Machine-learning estimates, not calculations

C15 LuIr2(100) deposited on tetragonal BiOBr(001) / estimated r²SCAN+rVV10 (remark: this method failed a lab check: work of separation) / ideal work of separation (W_sep) 0.75 J m⁻²
hexagonal Tc(10-11) deposited on monoclinic TaTe2(20-1) / estimated r²SCAN+rVV10 / ideal work of separation (W_sep) 1.75 J m⁻²
chalcopyrite AgGaTe2(101) deposited on cubic Xe(111) / estimated r²SCAN+rVV10 / ideal work of separation (W_sep) 0.16 J m⁻²
orthorhombic Ag2SO4(001) deposited on hexagonal InN(10-10) / estimated r²SCAN+rVV10 / ideal work of separation (W_sep) 1.27 J m⁻²
orthorhombic Zr3AlN(001) deposited on cubic LaB6(111) / estimated r²SCAN+rVV10 / ideal work of separation (W_sep) 2.24 J m⁻²
tetragonal Ti4O5(001) deposited on trigonal Ni2In3(01-11) / estimated r²SCAN+rVV10 / ideal work of separation (W_sep) 1.49 J m⁻²
cubic LuS(100) deposited on β-Mo2N(001) / estimated r²SCAN+rVV10 / ideal work of separation (W_sep) 1.93 J m⁻²
cubic Co2MnGa(110) deposited on hexagonal PdTe(10-11) / estimated r²SCAN+rVV10 / ideal work of separation (W_sep) 2.33 J m⁻²
tetragonal CoPt(001) deposited on hexagonal MnSb(10-11) / estimated r²SCAN+rVV10 / ideal work of separation (W_sep) 3.53 J m⁻²
CsCl-type TbZn(111) deposited on rock-salt PaN(100) / estimated r²SCAN+rVV10 / ideal work of separation (W_sep) 2.31 J m⁻²
tetragonal WO3(001) deposited on tetragonal Si3Ge(110) [diamond structure (100)] / estimated r²SCAN+rVV10 / ideal work of separation (W_sep) 1.87 J m⁻²
fluorite-type PtIn2(111) deposited on tetragonal AlInP2(100) [zincblende (110)] / estimated r²SCAN+rVV10 (remark: this method failed a lab check: work of separation) / ideal work of separation (W_sep) 1.07 J m⁻²